Machine-learning estimates for possibly hypothetical materials (not first-principles results).

ML-r2SCAN+rVV10 run on As2Se3(010)/AcH2(111) interface (remark: this method failed a lab check) finished: work of separation W_sep = 1.6 J/m2
ML-r2SCAN+rVV10 run on Cmcm NbB(001) on P63/mmc MoTe2(0001) (remark: this method failed a lab check) finished: work of separation W_sep = 1.1 J/m2
ML-r2SCAN+rVV10 run on Fm-3m Ag(111) on I4/mcm W2B(211) (remark: this method failed a lab check) finished: work of separation W_sep = 2.8 J/m2
ML-r2SCAN+rVV10 run on HoTe(100)/AgGaS2(103) interface (remark: this method failed a lab check) finished: work of separation W_sep = 1.3 J/m2
ML-r2SCAN+rVV10 run on LaH2(111)/CuInS2(110) interface (remark: this method failed a lab check) finished: work of separation W_sep = 1.6 J/m2
ML-r2SCAN+rVV10 run on FeCo(110)/WO3(001) interface (remark: this method failed a lab check) finished: work of separation W_sep = 1.4 J/m2
ML-r2SCAN+rVV10 run on LaCuOS(001)/LiZn(100) interface (remark: this method failed a lab check) finished: work of separation W_sep = 1.8 J/m2
ML-r2SCAN+rVV10 run on Fm-3m KH(100) on R-3m KLaO2(10-14), fit 2 (remark: this method failed a lab check) finished: work of separation W_sep = 0.4 J/m2
ML-r2SCAN+rVV10 run on LaRh2(111)/TaB2(0001) interface (remark: this method failed a lab check) finished: work of separation W_sep = 4.0 J/m2
ML-r2SCAN+rVV10 run on LaSb(100)/CaNb2O4(100) interface (remark: this method failed a lab check) finished: work of separation W_sep = 1.0 J/m2
ML-r2SCAN+rVV10 run on rhombohedral InSe(0001)/Nb2O5(001) interface (remark: this method failed a lab check) finished: work of separation W_sep = 0.2 J/m2
ML-r2SCAN+rVV10 run on ilmenite-type CaSnO3(01-12)/InAs(110) interface (remark: this method failed a lab check) finished: work of separation W_sep = 0.7 J/m2
ML-r2SCAN+rVV10 run on TiO2(101) (P42/mnm)/Sb2Te3(0001) interface (remark: this method failed a lab check) finished: work of separation W_sep = 0.3 J/m2
ML-r2SCAN+rVV10 run on ZnCN2(110)/WSe2(0001) interface (remark: this method failed a lab check) finished: work of separation W_sep = 0.3 J/m2
ML-r2SCAN+rVV10 run on PdCoO2(01-12)/SrTiO3(110) interface (remark: this method failed a lab check) finished: work of separation W_sep = 1.1 J/m2
ML-r2SCAN+rVV10 run on TiN(100)/Cu3TaSe4(100) interface (remark: this method failed a lab check) finished: work of separation W_sep = 1.0 J/m2
ML-r2SCAN+rVV10 run on Fm-3m SrS(100) on F-43m AlP(111)A (remark: this method failed a lab check) finished: work of separation W_sep = 0.9 J/m2
ML-r2SCAN+rVV10 run on MoSi2(001)/Sr3SiO(100) interface (remark: this method failed a lab check) finished: work of separation W_sep = 1.3 J/m2
ML-r2SCAN+rVV10 run on MgO(100)/Sb2TeSe2(0001) interface (remark: this method failed a lab check) finished: work of separation W_sep = 0.3 J/m2
ML-r2SCAN+rVV10 run on SrN2O6(100)/TiO2(101) (P42/mnm) interface (remark: this method failed a lab check) finished: work of separation W_sep = 0.7 J/m2
ML-r2SCAN+rVV10 run on Rh2S3(010)/Ba2OTe(001) interface (remark: this method failed a lab check) finished: work of separation W_sep = 0.6 J/m2
ML-r2SCAN+rVV10 run on NbSe2(0001)/ZnAl2Se4(100) interface (remark: this method failed a lab check) finished: work of separation W_sep = 0.1 J/m2
ML-r2SCAN+rVV10 run on Li(110)/RuIn3(001) interface (remark: this method failed a lab check) finished: work of separation W_sep = 1.8 J/m2
ML-r2SCAN+rVV10 run on Sm(0001)/ScAlN2(110) [wurtzite (10-10)] interface (remark: this method failed a lab check) finished: work of separation W_sep = 2.2 J/m2
ML-r2SCAN+rVV10 run on rhombohedral MoS2(0001)/Th(100) interface (remark: this method failed a lab check) finished: work of separation W_sep = 1.7 J/m2
ML-r2SCAN+rVV10 run on Sm(0001)/LiF(100) interface, lattice match 2 (remark: this method failed a lab check) finished: work of separation W_sep = 0.4 J/m2
ML-r2SCAN+rVV10 run on Fm-3m Ag(100) on R-3 MgPtF6(0001) (remark: this method failed a lab check) finished: work of separation W_sep = 1.3 J/m2
ML-r2SCAN+rVV10 run on C2/c Pd5B2(100) on P6/mmm LaZn5(10-10) (remark: this method failed a lab check) finished: work of separation W_sep = 3.3 J/m2
ML-r2SCAN+rVV10 run on Ni2In3(01-11)/BiS2(100) interface (remark: this method failed a lab check) finished: work of separation W_sep = 1.2 J/m2
ML-r2SCAN+rVV10 run on BAs(111)B/ScPO4(100) interface (remark: this method failed a lab check) finished: work of separation W_sep = 0.8 J/m2
ML-r2SCAN+rVV10 run on tetragonal YSi2(001)/TiSi(110) interface (remark: this method failed a lab check) finished: work of separation W_sep = 2.3 J/m2
ML-r2SCAN+rVV10 run on LaRh2(111)/Cu3Au(100) interface (remark: this method failed a lab check) finished: work of separation W_sep = 3.0 J/m2